Neural-network predictions for real and hypothetical materials

MgS/GaAs0.4375P0.5625 on Al0.0625Ga0.9375P(001) | ML-HSE06 with spin–orbit coupling (remark: this method failed a lab check) | barrier height for electrons going from the first layer to the second layer -0.1 eV
AlAs/HgxCd1−xS (x = 0.25) grown on InP(001) | ML-HSE06 with spin–orbit coupling (remark: this method failed a lab check) | barrier height for electrons going from the first layer to the second layer -1.0 eV
In0.125Al0.4375Ga0.4375N/InN grown on GaN(0001) | ML-HSE06 with spin–orbit coupling (remark: this method failed a lab check) | barrier height for electrons going from the first layer to the second layer -1.4 eV
In0.25Al0.625Ga0.125As0.625P0.375/InxGa1−xAs (x = 0.125) grown on In0.8125Ga0.1875P(001) | ML-HSE06 with spin–orbit coupling (remark: this method failed a lab check) | barrier height for electrons going from the first layer to the second layer -0.5 eV
GaAs1−xPx (x = 0.0625)/Al0.375Ga0.625As0.75P0.25 grown on GaAs0.5625P0.4375(001) | ML-HSE06 with spin–orbit coupling (remark: this method failed a lab check) | barrier height for electrons going from the first layer to the second layer 0.1 eV
In0.5Ga0.5As0.9375Sb0.0625/In0.125Al0.75Ga0.125As0.75Sb0.25 grown on InP(001) | ML-HSE06 with spin–orbit coupling (remark: this method failed a lab check) | barrier height for electrons going from the first layer to the second layer 0.9 eV
Cd0.875Mg0.125S0.75Te0.25/GaAs grown on GaP(110) | ML-HSE06 with spin–orbit coupling (remark: this method failed a lab check) | barrier height for electrons going from the first layer to the second layer 0.7 eV
GaAs1−xSbx (x = 0.8125)/InxAl1−xSb (x = 0.0625) grown on GaSb(001) | ML-HSE06 with spin–orbit coupling (remark: this method failed a lab check) | barrier height for electrons going from the first layer to the second layer 0.7 eV
In0.375Al0.5Ga0.125N/GaN grown on AlN(0001) | ML-HSE06 with spin–orbit coupling (remark: this method failed a lab check) | barrier height for electrons going from the first layer to the second layer 0.6 eV
Hg0.25Cd0.6875Mg0.0625Te/Cd0.9375Mg0.0625Te on CdTe(001) | ML-HSE06 with spin–orbit coupling (remark: this method failed a lab check) | barrier height for electrons going from the first layer to the second layer 0.3 eV
Al0.6875Ga0.3125As0.875P0.125/Al0.5Ga0.5As0.625P0.375 on GaAs(001) | ML-HSE06 with spin–orbit coupling (remark: this method failed a lab check) | barrier height for electrons going from the first layer to the second layer 0.0 eV
InAs/In0.4375Al0.1875Ga0.375As on InP(001) | ML-HSE06 with spin–orbit coupling (remark: this method failed a lab check) | barrier height for electrons going from the first layer to the second layer 0.4 eV
GaAs1−xSbx (x = 0.4375)/Al0.25Ga0.75As0.5625Sb0.4375 grown on InAs(001) | ML-HSE06 with spin–orbit coupling (remark: this method failed a lab check) | barrier height for electrons going from the first layer to the second layer 0.2 eV
In0.625Al0.375As/CdS0.125Se0.875 on AlAs(001) | ML-HSE06 with spin–orbit coupling (remark: this method failed a lab check) | barrier height for electrons going from the first layer to the second layer -0.6 eV
CdSe0.875Te0.125/CdTe on CdTe(110) | ML-HSE06 with spin–orbit coupling (remark: this method failed a lab check) | barrier height for electrons going from the first layer to the second layer 0.8 eV
InxGa1−xP (x = 0.125)/In0.125Ga0.875As0.375P0.625 grown on GaP(001) | ML-HSE06 with spin–orbit coupling (remark: this method failed a lab check) | barrier height for electrons going from the first layer to the second layer 0.0 eV
In0.1875Ga0.8125As0.3125Sb0.6875/InxAl1−xAs (x = 0.875) grown on InAs(001) | ML-HSE06 with spin–orbit coupling (remark: this method failed a lab check) | barrier height for electrons going from the first layer to the second layer -0.4 eV
In0.125Ga0.875As0.6875Sb0.3125/InAs grown on InP(001) | ML-HSE06 with spin–orbit coupling (remark: this method failed a lab check) | barrier height for electrons going from the first layer to the second layer -0.4 eV
AlAs/In0.125Ga0.875As0.75Sb0.25 grown on GaAs(001) | ML-HSE06 with spin–orbit coupling (remark: this method failed a lab check) | barrier height for electrons going from the first layer to the second layer -0.1 eV
InAs0.0625P0.9375/In0.0625Ga0.9375As0.125Sb0.875 on InP(001) | ML-HSE06 with spin–orbit coupling (remark: this method failed a lab check) | barrier height for electrons going from the first layer to the second layer 0.4 eV
Ga0.75Al0.25As0.9375P0.0625/Ge on InP(001) | ML-HSE06 with spin–orbit coupling (remark: this method failed a lab check) | barrier height for electrons going from the first layer to the second layer -0.3 eV
InxGa1−xSb (x = 0.0625)/In0.5Al0.5As0.4375Sb0.5625 grown on GaSb(001) | ML-HSE06 with spin–orbit coupling (remark: this method failed a lab check) | barrier height for electrons going from the first layer to the second layer 0.1 eV
In0.5Ga0.5As/Al0.4375Ga0.5625As on InP(110) | ML-HSE06 with spin–orbit coupling (remark: this method failed a lab check) | barrier height for electrons going from the first layer to the second layer 0.4 eV
ZnxCd1−xSe (x = 0.1875)/InxAl1−xAs (x = 0.5) grown on GaAs(110) | ML-HSE06 with spin–orbit coupling (remark: this method failed a lab check) | barrier height for electrons going from the first layer to the second layer 0.6 eV
Ge1−xSnx (x = 0.0625)/ZnxCd1−xS (x = 0.5625) grown on Si0.3125Ge0.6875(001) | ML-HSE06 with spin–orbit coupling (remark: this method failed a lab check) | barrier height for electrons going from the first layer to the second layer -0.1 eV
InxGa1−xP (x = 0.0625)/In0.1875Ga0.8125As0.375Sb0.625 grown on In0.125Ga0.875As(001) | ML-HSE06 with spin–orbit coupling (remark: this method failed a lab check) | barrier height for electrons going from the first layer to the second layer 0.0 eV
InP/AlxGa1−xSb (x = 0.375) grown on GaSb(001) | ML-HSE06 with spin–orbit coupling (remark: this method failed a lab check) | barrier height for electrons going from the first layer to the second layer 0.8 eV
In0.375Ga0.625As0.0625Sb0.9375/AlSb on GaSb(001) | ML-HSE06 with spin–orbit coupling (remark: this method failed a lab check) | barrier height for electrons going from the first layer to the second layer 0.6 eV
ZnxCd1−xTe (x = 0.75)/Hg0.4375Cd0.5625S0.625Se0.375 grown on GaSb(001) | ML-HSE06 with spin–orbit coupling (remark: this method failed a lab check) | barrier height for electrons going from the first layer to the second layer -1.5 eV
In0.8125Al0.1875As0.6875P0.3125/InxAl1−xP (x = 0.6875) grown on AlAs0.75P0.25(001) | ML-HSE06 with spin–orbit coupling (remark: this method failed a lab check) | barrier height for electrons going from the first layer to the second layer 0.4 eV
In0.9375Ga0.0625As/Al0.6875Ga0.3125As on GaAs(001) | ML-HSE06 with spin–orbit coupling (remark: this method failed a lab check) | barrier height for electrons going from the first layer to the second layer 0.9 eV
Zn0.6875Mg0.3125S0.1875Se0.8125/AlxGa1−xAs (x = 0.8125) grown on Ge(110) | ML-HSE06 with spin–orbit coupling (remark: this method failed a lab check) | barrier height for electrons going from the first layer to the second layer 0.2 eV